formula; symmetry; case; functional; remark; result
Ge (110) contacted by ZrNi; -; -; ML-r2SCAN with HSE06 band edges; this method failed a lab check; Ec − EF at the interface 0.5 eV
P63/mmc MnTe(10-10) on Pnma Sb2Se3(100); -; -; ML-r2SCAN+rVV10 with HSE06 band edges; -; Ev(film) - Ev(substrate) 0.6 eV
NiSi2 (111)/single-layer ZrS3 contact; -; -; ML-r2SCAN+rVV10; -; unrelaxed work of separation W_sep 0.4 J/m2
CdMgP2O7; P-1; -; ML-r2SCAN; -; high-frequency relative permittivity 2.8
cubic Pd16S7 (110) on a t-HfO2 (001) substrate; -; -; ML-r2SCAN+rVV10 with HSE06 band edges; this method failed a lab check; Ec − EF at the interface 2.3 eV
Rb2TeBr4F2; I4/mmm; -; ML-r2SCAN+rVV10; -; E_form -1.6 eV atom⁻¹
amorphous Zn oxynitride with 42% N; -; -; ML-r2SCAN with HSE06's shift; "a learned potential made the glass; this method failed a lab check"; estimated Tauc gap 1.8 eV
C6H6KLiTe7; P-1; -; ML-r2SCAN+rVV10; -; electron effective mass 0.6 m₀
BiZnCoLa2; P4/mmm; -; ML-r2SCAN+rVV10; -; E_form -0.5 eV atom⁻¹
ZrN; Fm-3m; neutral N vacancy, N-rich; ML-PBEsol; -; formation energy E_f 3.5 eV
Rb2WS6Te; Pnma; (0 0 1)-oriented surface; ML-r2SCAN; -; ionisation energy 5.1 eV
melt-quenched amorphous Ga0.05Ge0.32As0.07Te0.22S0.34; -; -; ML-r2SCAN+D3; a learned potential made the glass; E_form -0.1 eV atom⁻¹
interface between largely disordered CdHf and a-HfO2; -; -; ML-r2SCAN; a learned potential made the glass; unrelaxed work of separation 2.9 J/m2
U3BaRb4O12; Im-3m; -; ML-HSE06; -; estimated bandgap energy 3.9 eV
K16B16PoS31; P2; -; ML-r2SCANh; -; estimated bandgap energy 3.4 eV
Pb3InRb2K3I12; Cc; -; ML-HSE06; -; estimated bandgap energy 2.7 eV
monolayer PdSe2 on Mg(0001); -; -; ML-r2SCAN+rVV10; -; unrelaxed work of separation W_sep 3.4 J/m2
Zn2K2B8O15; R-3m; -; ML-HSE06; -; estimated bandgap energy 6.3 eV
Zr; P6/mmm; dilute La solute; ML-r2SCAN; -; E_sol relative to the pure solute element 0.7 eV
orthorhombic perovskite GdGaO3 (100) with a hexagonal TaB2 (10-11) overlayer; -; -; ML-r2SCAN+rVV10; this method failed a lab check; work of separation 1.6 J/m2
HfBaBr6; I-4; -; ML-PBE0; -; static εr 8
trigonal Sc2C (01-11) on an orthorhombic ScAlN2 (110) [wurtzite (10-10)] substrate; -; -; ML-r2SCAN+rVV10 with HSE06 band edges; this method failed a lab check; Ec − EF at the interface 1.3 eV
Hg6Ta6C5; P-6m2; -; ML-r2SCAN; -; estimated bandgap energy 0.0 eV
β-NaFeO2-structured LiGaO2 (010)–TiN (001) interface; -; -; ML-r2SCAN+rVV10 with HSE06 band edges; -; Ec − EF at the interface 0.8 eV